Q: What does ML-r²SCAN with HSE06 band edges give for the point defect C_Sb in Pt1 Sb1 Sc1 (F-43m) (remark: further charges may be stable)?
A: The (0/-1) thermodynamic transition level above the valence band edge is 0.00 eV.

Task: estimate the ML-r2SCAN result for Cu3 In5 Ni1 Rh1 (Cmcm).
Answer: ΔEf -0.16 eV per atom